Machine-learning estimates, not calculations

At the estimated DFT-HSE06 level, P on Si's site next to Ta on C's site in 4H-SiC (P63mc) (remark: shallow levels aren't counted) shows a transition level ε(2+/+) measured down from the CBM of 1.21 eV.